Y3SbO7 (Cmcm)
functional: ML-DFT-r2SCAN
isotopically pure average lattice thermal conductivity at room temperature (r2SCAN, BTE): 2.34 W m-1 K-1

LaCu6Ga4(10-12) slab (P-6m2)
functional: ML-RPBE
RPBE-calculated nitrogen adsorption energy ΔE_N*: -0.05 eV

Bi3Mg2Nb3O14 (R-3m)
functional: ML-DFT-r2SCAN
hole mass: 2.38 m_0

Y2Rh3Ge (R-3m)
functional: ML-DFT-r2SCAN
B_0: 151 GPa

ScGa on top of GaSb(110)
functional: ML-r²SCAN with HSE06 band edges
remark: this method failed a lab check
n-SBH: 0.24 eV

monoclinic Ta2Se3(10-1) on tetragonal MgSiAs2(001)
functional: ML-r²SCAN+rVV10
remark: this method failed a lab check
work of separation: 0.50 J/m2

amorphous Zn0.65Ga0.17In0.09Si0.09O1.22
functional: ML-r²SCAN+rVV10
remark: a learned potential made the glass
E-modulus: 93 GPa

amorphous As20Te80
functional: an ML model of a learned potential
mass density: 5.68 g/cm³

Be2Si2SbAs3 (P1)
functional: ML-DFT-HSE06
estimated E_gap: 1.28 eV

Ni3Au/a-SiO2
functional: ML-DFT-r2SCAN
remark: a learned potential made the glass
work of adhesion W_ad for rigid separation: 0.29 J/m2

Be on top of Cd2SeTe(001)
functional: ML-DFT-r2SCAN
interfacial energy γ: 1.49 J/m2

Sb(0001) bonded to B-terminated aluminium diboride-type NbB2(0001)
functional: ML-r²SCAN+rVV10
remark: this method failed a lab check
work of separation: 0.93 J/m2

NbOs3(10-17) slab (P63/mmc)
functional: ML-DFT-r2SCAN
work function: 4.72 eV

Immm V3B4(112) on Pm-3m BaSnO3(110)
functional: ML-r²SCAN+rVV10 with HSE06 band edges
remark: this method failed a lab check
n-SBH: -0.57 eV

tetragonal PrSF(001) on cubic HfPdSn(110)
functional: ML-r²SCAN+rVV10
remark: this method failed a lab check
work of separation: 1.44 J/m2

tetragonal KN3(112) on tetragonal In2S3(001)
functional: ML-r²SCAN+rVV10
remark: this method failed a lab check
work of separation: 0.54 J/m2

film of hexagonal Ti(10-10) on orthorhombic LaAsTe(101)
functional: ML-r²SCAN+rVV10 with HSE06 band edges
remark: this method failed a lab check
n-SBH: 0.07 eV

GdPdTaO(001) slab (P4/nmm)
functional: ML-DFT-r2SCAN
specific surface energy: 1.27 J/m2

SrPtAl2Ge(130) slab (Cmcm)
functional: ML-DFT-r2SCAN
work function: 3.71 eV

Ca4GeP4(101) slab (P42/nmc)
functional: ML-RPBE
RPBE-calculated adsorption energy E_ads for COOH: -0.78 eV

film of cubic CuAu3(110) on cubic GaN(100)
functional: ML-r²SCAN+rVV10 with HSE06 band edges
remark: this method failed a lab check
n-SBH: 1.27 eV

Ta on top of α-Ga2O3(0001)
functional: ML-DFT-r2SCAN
interfacial energy γ: -1.95 J/m2

AlGeP (P3m1), C on P's site
functional: ML-r²SCAN with HSE06 band edges
remark: further charges may be stable
transition level ε(0/−) measured from the VBM: 0.05 eV

YPaZr2O8 (I-4)
functional: ML-r²SCAN, quasi-harmonic to first order
α_V/3 at room temperature (r2SCAN): 10.2 ppm/°C